{"compound": "tungsten boron calcium oxide glass (B/(W+B+Ca) = 0.18, Ca/(W+B+Ca) = 0.14)", "method": "ML-r²SCAN+rVV10", "remark": "a learned potential made the glass", "formation energy per atom (E_form) [eV/atom]": -2.40}